A fitted model's guesses for real and hypothetical materials:

compound & space group & functional & effective mass (holes) [m_e] \\
\hline
BiRb$_2$CsCl$_6$ & C2/c, #15 & ML-r²SCAN+rVV10 & 7 \\
Na$_8$Rb$_2$GeBr$_{12}$ & Cmm2, #35 & ML-r²SCAN+rVV10 & 5 \\
Cs3Cd2F3Cl4 & Immm & ML-r²SCAN+rVV10 & 2.5 \\
C$_{15}$H$_6$F$_4$IAsO & P2$_1$, #4 & ML-r²SCAN+rVV10 & 6 \\
CuGdCsO$_3$ & Cmcm, #63 & ML-r²SCAN+U & 3.1 \\
GaZn$_2$LiSe$_4$ & I$\bar{4}$2m, #121 & ML-r²SCAN+rVV10 & 0.7 \\
Ga12H24S4 & P21 & ML-r²SCAN+rVV10 & 1.9 \\
spinel Co$_2$ZnO$_4$ & - & ML-DFT (r2SCAN) & 5 \\
Al$_2$InMgAsSe$_4$ & P1, #1 & ML-r²SCAN+rVV10 & 1.3 \\
RbTlS$_2$O$_8$ & R32, #155 & ML-DFT (r2SCAN) & 5 \\
HoHS & P-6m2 & ML-DFT (r2SCAN) & 0.30 \\
AgSeO4 & Pnma & ML-DFT (r2SCAN) & 2.5 \\
TcK$_2$Br$_5$Cl & I4mm, #107 & ML-r²SCAN+rVV10 & 1.7 \\
Hg$_{13}$H$_9$ClF$_2$O$_4$ & P$\bar{1}$, #2 & ML-r²SCAN+rVV10 & 1.2 \\
Hg$_2$Rb$_2$Te$_2$S & C2/m, #12 & ML-r²SCAN+rVV10 & 0.7 \\
Ag2CrS2F & P-3m1 & ML-DFT (r2SCAN) & 1.1 \\